Estimated by a model fitted to DFT

crystal	functional	remark	work of separation [J/m²]
titanium monosilicide (110) (Pnma)/cesium chloride (110) (Pm-3m) junction	ML-predicted r2SCAN+rVV10	this method failed a lab check: work of separation	0.64
iron rhodium (100) (Pm-3m)/hafnium oxide (111) (Fm-3m) junction	ML-predicted r2SCAN+rVV10	this method failed a lab check: work of separation	1.83
ThRh3(111) (Pm-3m)/lithium cobalt oxide (0001) (R-3m) junction	ML-predicted r2SCAN+rVV10	this method failed a lab check: work of separation	1.7
MgPd(100) (Pm-3m)/Bi4Te3(01-15) (R-3m) junction	ML-predicted r2SCAN+rVV10	this method failed a lab check: work of separation	1.93